Machine-learning estimates, not calculations

Compound; Theory; Remark; Work of separation W_sep [J/m^2]
tetragonal WSi2(101) deposited on monoclinic Ga2O3(100); ML-r2SCAN+rVV10; this method failed a lab check: work of separation; 0.83
fcc Pd(110) deposited on orthorhombic Cs2S3(010); ML-r2SCAN+rVV10; this method failed a lab check: work of separation; 1.23
orthorhombic Sc2S3(001) deposited on trigonal CaMg2As2(0001); ML-r2SCAN+rVV10; -; 0.79
P63/mmc Na3P(0001) on Cmc21 Zn2PN3(100); ML-r2SCAN+rVV10; -; 0.88
cubic Laves phase ScNi2(100) deposited on rhombohedral RbTmO2(0001); ML-r2SCAN+rVV10; this method failed a lab check: work of separation; 0.41
hexagonal MnSb(10-10) deposited on monoclinic Nb2Se(100); ML-r2SCAN+rVV10; -; 1.44
trigonal Co2AlSi2(01-11) deposited on fcc Pt(111); ML-r2SCAN+rVV10; -; 4.07
P213 CoSi(100) on P63mc BeO(10-10); ML-r2SCAN+rVV10; this method failed a lab check: work of separation; 0.9